## Zn3In2Te6 in Cm
ML-DFT-r2SCAN results
hole mass: 0.52 m_e